ML estimates (not simulated directly).

Calculations on Ta3GeC (space group Cmcm) with ML-DFT-r2SCAN yield a hydrostatic bulk modulus of 241 GPa.

With ML-DFT-r2SCAN, we obtain for Ca2Mg4Zn3Cu13Ge2 (space group #166) a hydrostatic bulk modulus of 95 GPa.

Calculations on La3Sc8 (space group I4/mmm) with ML-DFT-r2SCAN yield a hydrostatic bulk modulus of 42 GPa.

With ML-DFT-r2SCAN, we obtain for Zr8Sc3Cu9Pd2Ru (space group #38) a hydrostatic bulk modulus of 127 GPa.

With ML-DFT-r2SCAN, we obtain for TbFeAl2 (space group Cmcm) a hydrostatic bulk modulus of 82 GPa.

With ML-DFT-r2SCAN, we obtain for ZrNbB4 (space group #191) a hydrostatic bulk modulus of 264 GPa.

With ML-DFT-r2SCAN, we obtain for SrCaZr2O6 (space group #65) a hydrostatic bulk modulus of 162 GPa.

With ML-r2SCAN+rVV10, we obtain for Ba3SrTe4 (space group P4/mmm) a hydrostatic bulk modulus of 33 GPa.

Calculations on Y4SbAs2P (space group #10) with ML-r2SCAN+rVV10 yield a hydrostatic bulk modulus of 80 GPa.

With ML-DFT-r2SCAN, we obtain for FePd3Nb2 (space group C2/m) a hydrostatic bulk modulus of 190 GPa.

With ML-DFT-r2SCAN, we obtain for TbZn2 (space group #191) a hydrostatic bulk modulus of 69 GPa.

Calculations on ZrV4Si2CSe5 (space group #12) with ML-DFT-r2SCAN yield a hydrostatic bulk modulus of 54 GPa.

With ML-DFT-r2SCAN, we obtain for Ti2Au4SiAl3 (space group #115) a hydrostatic bulk modulus of 136 GPa.

With ML-r2SCAN+rVV10, we obtain for Lu(OH)2Br (space group #11) a hydrostatic bulk modulus of 48 GPa.

With ML-DFT-r2SCAN, we obtain for BaNi2Ga3 (space group #63) a hydrostatic bulk modulus of 86 GPa.

Calculations on C2H3AgN4 (space group #15) with ML-r2SCAN+rVV10 yield a hydrostatic bulk modulus of 28 GPa.